Surrogate-model predictions

Formula & Theory & W_sep [J/m²] \\
\hline
hexagonal Ti3AlC2 (0001) on rhombohedral Ni3S2 (10-11) & ML-estimated r2SCAN+rVV10 & 3.74 \\